Surrogate-model predictions

Calculations on a film of monoclinic Ag₂ZnSiS₄ (010) on hexagonal Li₃N (112̄0) with estimated r2SCAN+rVV10 yield a W_sep of 1.62 J m⁻².
Calculations on a film of TiSi₂ (001) (Cmcm) on orthorhombic BaZnF₄ (010) with estimated r2SCAN+rVV10 (remark: this method failed a lab check: work of separation) yield a W_sep of 0.5 J m⁻².
Calculations on a film of cubic Au (110) on orthorhombic SrZnO₂ (001) with estimated r2SCAN+rVV10 (remark: this method failed a lab check: work of separation) yield a W_sep of 1.2 J m⁻².
With estimated r2SCAN+rVV10, we obtain for a film of cubic LuIr₂ (110) on cubic Pd (110) a W_sep of 4.04 J m⁻².
With estimated r2SCAN+rVV10, we obtain for a film of hexagonal Sc₅Ge₃ (0001) on cubic Rh (110) a W_sep of 5.03 J m⁻².
Calculations on a film of cubic Ca (110) on tetragonal Na₂HgO₂ (110) with estimated r2SCAN+rVV10 (remark: this method failed a lab check: work of separation) yield a W_sep of 1.94 J m⁻².
With estimated r2SCAN+rVV10, we obtain for a film of trigonal Ti₂O (0001) on cubic Ti₃AlN (111) a W_sep of 5.21 J m⁻².
With estimated r2SCAN+rVV10, we obtain for a film of cubic TbAs (100) on cubic SrTe (100) (remark: this method failed a lab check: work of separation) a W_sep of 0.6 J m⁻².
With estimated r2SCAN+rVV10, we obtain for Pmmn Cu3Al(100) on P3121 Se(10-10) (remark: this method failed a lab check: work of separation) a W_sep of 1.26 J m⁻².
Calculations on a film of cubic LaMg₂ (110) on cubic Cr (100) with estimated r2SCAN+rVV10 yield a W_sep of 2.15 J m⁻².
With estimated r2SCAN+rVV10, we obtain for a film of tetragonal NbIr (101) on orthorhombic Ni₂Ge (100) a W_sep of 3.42 J m⁻².
With estimated r2SCAN+rVV10, we obtain for a film of monoclinic CuAl (112̄) on hexagonal Tl (101̄1) a W_sep of 1.34 J m⁻².
With estimated r2SCAN+rVV10, we obtain for a film of trigonal Nd₂O₂Se (011̄1) on tetragonal CuGaS₂ (101) a W_sep of 0.66 J m⁻².
With estimated r2SCAN+rVV10, we obtain for a film of hexagonal Co (101̄0) on orthorhombic CuSbS₂ (001) (remark: this method failed a lab check: work of separation) a W_sep of 1.99 J m⁻².
Calculations on a film of cubic InSb (110) on cubic CsH (100) with estimated r2SCAN+rVV10 yield a W_sep of 0.23 J m⁻².
With estimated r2SCAN+rVV10, we obtain for a film of hexagonal Li₃P (0001) on trigonal MgO₂H₂ (0001) a W_sep of 0.6 J m⁻².
Calculations on a film of tetragonal Mo₃B₂ (201) on cubic FeSi (110) with estimated r2SCAN+rVV10 (remark: this method failed a lab check: work of separation) yield a W_sep of 4.36 J m⁻².
With estimated r2SCAN+rVV10, we obtain for a film of cubic TbHg (110) on hexagonal Zr₃Al₃C₅ (0001) a W_sep of 2.21 J m⁻².
With estimated r2SCAN+rVV10, we obtain for Fm-3m HfN(100) on Pm-3m ThTe(110) a W_sep of 1.5 J m⁻².
Calculations on a film of tetragonal Ir₃Si (001) on hexagonal Nb₂AlC (0001) with estimated r2SCAN+rVV10 yield a W_sep of 6.74 J m⁻².
Calculations on a film of cubic Nb₃Ge (100) on orthorhombic Ru₂Si (010) with estimated r2SCAN+rVV10 yield a W_sep of 4.22 J m⁻².
Calculations on a film of cubic TaN (100) on cubic PdGa (100) with estimated r2SCAN+rVV10 yield a W_sep of 2.03 J m⁻².
With estimated r2SCAN+rVV10, we obtain for P4/mmm MnPt(001) on Fd-3m Si(111) (remark: this method failed a lab check: work of separation) a W_sep of 3.35 J m⁻².
Calculations on the YB₂ (101̄1)–Al (111) interface with estimated r2SCAN+rVV10 (remark: this method has passed no lab check, and failed one on pairs that react) yield a W_sep of 2.36 J m⁻².
With estimated r2SCAN+rVV10, we obtain for the SrSnO₃ (001)–Al₃Sc (111) interface (remark: this method failed a lab check: a work of adhesion's change between two substrates) a W_sep of 3.09 J m⁻².
With estimated r2SCAN+rVV10, we obtain for the corundum-structured Al₂O₃ (011̄2)–Cu₃Au (111) interface (remark: this method failed a lab check: a work of adhesion's change between two substrates) a W_sep of 1.23 J m⁻².
Calculations on P63/mmc Be(10-10) on I4/mcm Nb5Ge3(110) with estimated r2SCAN+rVV10 yield a W_sep of 4.05 J m⁻².
With estimated r2SCAN+rVV10, we obtain for a film of cubic NiSi₂ (110) on rhombohedral SrCN₂ (011̄2) (remark: this method failed a lab check: work of separation) a W_sep of 0.82 J m⁻².
With estimated r2SCAN+rVV10, we obtain for a film of tetragonal V₈N (100) on tetragonal Ba₂ZnN₂ (001) (remark: this method failed a lab check: work of separation) a W_sep of 2.14 J m⁻².
Calculations on a film of hexagonal YbSi₂ (112̄0) on orthorhombic W₂C (111) with estimated r2SCAN+rVV10 yield a W_sep of 3.2 J m⁻².
Calculations on a film of hexagonal Mg (101̄0) on orthorhombic Zr₂Se (010) with estimated r2SCAN+rVV10 yield a W_sep of 1.69 J m⁻².
With estimated r2SCAN+rVV10, we obtain for the TeO₂ (101)–Pt₃Sn (111) interface (remark: this method failed a lab check: a work of adhesion's change between two substrates) a W_sep of 0.83 J m⁻².